Machine-learning estimates for real and hypothetical materials (not first-principles results)

Cu2InBTe4 (I-4) | ML-r2SCAN | predicted band gap Eg 1.0 eV
LiTa6O6 (P4/mmm) | ML-r2SCAN | bulk modulus K 251 GPa
orthorhombic ZrSi2 (001) on a Ge2Sb2O (010) (Cmc21) substrate, fit 3 | ML-r2SCAN+rVV10 (remark: this method failed a lab check) | interface separation energy 1.1 J m-2
P-4m2 InGaP2(100) [zincblende (110)] on P-3m1 PtS2(0001) | ML-r2SCAN+rVV10 with HSE06 band edges | ΔEv (InGaP2 relative to PtS2) 0.3 eV
SrNi5 (P6/mmm), (21-30) facet | ML-r2SCAN+rVV10 | vacuum work function 3.4 eV
GaTi3N4 (Pm-3m) | ML-r2SCAN+rVV10 | heat of formation -1.4 eV per atom
amorphous S9Se91 | ML-r2SCAN+rVV10 (remark: a learned potential made the glass) | E_form 0.1 eV per atom
AgGaSeS (Pnma), 300 K | ML-r2SCAN+rVV10 | kL (no isotope scattering) 0.7 W/mK
interface of GaP0.125As0.875 with AlAs grown on AlP(001) | ML-HSE06+SOC (remark: this method failed a lab check) | ΔEv (GaAs0.875P0.125 relative to AlAs) 0.6 eV
Cu3Ga (Pmmn), (001) surface | ML-RPBE | nitrogen adsorption energy calculated with the RPBE functional 1.3 eV
monolayer PdS2/TaN (110) | ML-r2SCAN+rVV10 | unrelaxed W_sep 4.8 J m-2
Ta–Y–Ca–O glass (19.2 at.% Ta, 8.1 at.% Y, 6.4 at.% Ca and 66.4 at.% O) | ML-r2SCAN with HSE06's shift (remark: a learned potential made the glass; this method failed a lab check) | predicted Tauc-plot optical bandgap 5.0 eV
ScCd2 (R3) | ML-r2SCAN | heat of formation -0.2 eV per atom
SrBi6O4(PO4)4 (P-1), bismuth-site zirconium | ML-r2SCAN with HSE06 band edges (remark: further charges may be stable) | (0/+) donor level above the valence band 4.0 eV
Rh(111) on NaCl(110) (rock salt structure) | ML-r2SCAN+rVV10 with HSE06 band edges | ΦBn 2.8 eV
monolayer HfSe2 on Os(0001) | ML-r2SCAN+rVV10 with HSE06 band edges (remark: this method failed a lab check) | ΦBn 0.3 eV
cubic SrTiO3 (100) on an orthorhombic Sr2In2O5 (100) substrate | ML-r2SCAN+rVV10 (remark: this method failed a lab check) | interface separation energy 1.9 J m-2
Y5Sc7CrBi3S24 (P1) | ML-r2SCAN | ε∞ (r2SCAN) 7.8
NbNiPd6 (Fmmm) | ML-PBEsol | predicted band gap Eg 0.0 eV
KAu3Tl4 (P4/mmm), (112) facet | ML-r2SCAN | r²SCAN adsorption energy of H 0.2 eV
Cu2(PO4)F (C2/c) | ML-r2SCAN | hole effective mass mp* 9 mₑ
ZnCdS2 (P63/m) | ML-r2SCAN (remark: without LO-TO splitting) | highest Γ-point phonon frequency 328 cm⁻¹
KAcSnO4 (I4mm) | ML-r2SCAN | heat of formation -2.5 eV per atom
CoAsBi (Pbca) | ML-r2SCAN | predicted band gap Eg 0.0 eV
Y6Sb3As2Te (C2/m), (20-1) facet | ML-r2SCAN+rVV10 | surface energy γ 0.9 J m-2
Fe2Rh5Si (Pbam) | ML-r2SCAN | heat of formation -0.4 eV per atom
Y3Pd4Ge4 (Immm), (110) facet | ML-r2SCAN+rVV10 | vacuum work function 3.7 eV
amorphous Si0.9Hf0.1O2 on GaAs | ML-r2SCAN with hybrid band edges (remark: a learned potential made the glass; this method failed a lab check) | ΔEc (Si0.9Hf0.1O2 relative to GaAs) 3.8 eV
GeSiTe glass (atomic ratio Ge:Si:Te = 21:8:71) | ML-r2SCAN with HSE06's shift (remark: a learned potential made the glass; this method failed a lab check) | predicted Tauc-plot optical bandgap 0.7 eV
gallium (Pm-3n), scandium dissolved at low concentration | ML-r2SCAN | E_sol relative to the pure solute element -1.3 eV
Sc2TaV4As2O15 (P3m1) | ML-r2SCAN+U and HSE06 | ion-clamped dielectric constant 4.7
ReFeSe2 (Pmc21) | ML-r2SCAN | shear elastic modulus 21 GPa